Machine-learning estimates (not calculations).

Crystal & Symmetry & Theory & Remark & Result \\
\hline
MgTe$_{2}$ (110) covered by MgPd (111), coincidence cell 2 & - & ML-r2SCAN+rVV10 & this method failed a lab check & interface separation energy 1.73 J/m² \\
Ru (0001)/BaO (001) interface & - & ML-r2SCAN+rVV10 & this method failed a lab check & work of interfacial separation per unit area 0.96 J/m² \\
Pr$_{2}$MgNiO$_{6}$ (praseodymium magnesium nickel oxide) & P2$_{1}$/c, no. 14 & ML-r2SCAN+rVV10 & - & bulk modulus B 173 GPa \\
Hf$_{2}$SiN$_{4}$ & P2$_{1}$2$_{1}$2, no. 18 & ML-HSE06 hybrid DFT & - & ε$_{inf}$ 6.88 \\
intermetallic Ga$_{3}$Bi$_{2}$ & C2/m, no. 12 & ML-r2SCAN meta-GGA & without LO-TO splitting & maximum zone-center phonon frequency (no LO-TO splitting) 186 cm-1 \\
TiN (100) on top of GaPO$_{4}$ (0001) & - & ML-r2SCAN+rVV10 with HSE06 band edges & this method failed a lab check & φ$_{Bn}$ 2.00 eV \\
Na in contact with c-BN (110) & - & ML-r2SCAN meta-GGA & - & interfacial energy 3.06 J/m² \\
GeSi2Se6 & Cmce & ML-r2SCAN+rVV10 & without LO-TO splitting & maximum zone-center phonon frequency (no LO-TO splitting) 481 cm-1 \\